formula; space group; system; functional; remark; result
Ta (tantalum); Im-3m, #229; isolated Co solute atom; ML-DFT (r2SCAN); -; heat of solution from its element 0.29 eV
In0.375Al0.1875Ga0.4375As/In0.25Al0.75As0.5Sb0.5, coherently strained to (001)-oriented In0.75Al0.25As; -; -; ML-HSE06+SOC; this method failed a lab check; hole barrier from the first layer into the second -0.04 eV
Er2Fe2Si2C; C2/m; (10-1) surface; ML-DFT (r2SCAN); -; work function 3.62 eV
amorphous Hf32.3La2.5Al1.5O49.7N14; -; -; ML-r2SCAN with HSE06's shift; "a learned potential made the glass; this method failed a lab check"; estimated Tauc gap 3.90 eV
single-layer HfS2 contacted by CoSi2(110); -; -; ML-r2SCAN+rVV10 with HSE06 band edges; this method failed a lab check; electron barrier 0.35 eV
InSb (indium antimonide); I41md, #109; (110) surface plane; ML-DFT (r2SCAN); -; surface energy 0.34 J/m²
Ba4Ta9Bi3O31; P1; Bi vacancy; ML-hybrid DFT (HSE06); further charges may be stable; transition level above valence band (+1/0) 1.11 eV
LiPa3O8 (112); I4/mmm, #139; -; ML-DFT (r2SCAN); -; ionization energy 6.89 eV
amorphous As86Mg8Ti6 oxide; -; -; ML-hybrid DFT (HSE06); a learned potential made the glass; estimated gap with tail states 4.33 eV
Y3Sn4Ge4; P2/m; (001) surface; ML-r2SCAN+rVV10; -; surface energy 0.82 J/m²
Pb4Sn2TaAsO13 (111); C2, #5; -; ML-DFT (r2SCAN); -; surface energy 0.93 J/m²
amorphous Al27.8Hf15O28.6N28.6; -; -; ML-r2SCAN with HSE06's shift; "a learned potential made the glass; this method failed a lab check"; estimated Tauc gap 3.85 eV